# Learned estimates of DFT results

When TiVAg [P4/nmm, no. 129] is calculated with ML-r²SCAN, the elastic anisotropy (universal index) is 0.55.

We ran ML-r²SCAN on Y₃NbSn₂ [Cmmm, no. 65] and found that its elastic anisotropy (universal index) is 1.11.

When CuTaTe₄ [P2/m, no. 10] is calculated with ML-r2SCAN+rVV10, the elastic anisotropy (universal index) is 2.69.

When SrZnIn [C2/m] is calculated with ML-r²SCAN, the elastic anisotropy (universal index) is 0.72.